Values estimated by a neural network for known or invented materials (not calculations):

crystal; space group; functional; shear modulus [GPa]
BiSb2Te3; P-3m1, No. 164; ML-PBEsol; 20.5
AuIrLuDy; F-43m, No. 216; ML-r2SCAN; 37.6
TiZnVO4; R-3; ML-r2SCAN+U; 60
Ga5S7; Pc, No. 7; ML-r2SCAN; 21.3
Ti15Sn4Ge2Bi6; P2/m, No. 10; ML-r2SCAN; 55
Zn3AuRh2Zr3; P-62m, No. 189; ML-r2SCAN; 46.9
ZnRb3H5; I4/mcm, No. 140; ML-r2SCAN; 10.6
Zn6Si2Ni15Ge; Pbam, No. 55; ML-r2SCAN; 73
Sc8Ga23GdN32; P1, No. 1; ML-r2SCAN; 78
Rb6IBr2Cl3; C2/m; ML-r2SCAN+rVV10; 7.1
Al2Ga3PdLa3; P-62m, No. 189; ML-r2SCAN; 36.4
La15MnO32; Cm, No. 8; ML-r2SCAN; 43.3
Al4Cu2Sc3; C2/m, No. 12; ML-r2SCAN; 66
CsCu4Se3; P4/mmm; ML-r2SCAN; 17.5
GaAl2Mg2Ge12; Cm, No. 8; ML-r2SCAN; 33.5
TaRhO4; I4_1md, No. 109; ML-r2SCAN+rVV10; 93
Li3GaH2V2O9; C2/m, No. 12; ML-r2SCAN; 33.7
Bi19Ga3La25Ca; C2/m, No. 12; ML-r2SCAN+rVV10; 27.7
Ag2MgY2; P4/mbm, No. 127; ML-r2SCAN; 16.1
ordered Ta0.5Nb0.5Pt3; Pmm2, No. 25; ML-r2SCAN; 100
NiKAsO4; R-3, No. 148; ML-r2SCAN+U; 33.6
Zn4U3Y; Pm, No. 6; ML-r2SCAN+rVV10; 34.8
IrMo3Cr17O36; P1, No. 1; ML-r2SCAN; 100
Dy2BaO4; Pmma, No. 51; ML-r2SCAN; 60
TiRh2Ca6; Immm, No. 71; ML-r2SCAN; 16.2
BiSn; Fm-3m, No. 225; ML-r2SCAN+rVV10; 21.2
UAgS3; R-3, No. 148; ML-r2SCAN; 13.3
Pt4PbW; C2/m, No. 12; ML-r2SCAN; 58
ScLaSeS2; R3, No. 146; ML-r2SCAN; 26.9
Ir12Cu3InCa3Sr4; P2/m, No. 10; ML-r2SCAN; 51
NbRhZn; P63/mmc; ML-r2SCAN; 58
Sn2Ti6Sb; P-62m, No. 189; ML-r2SCAN; 45.8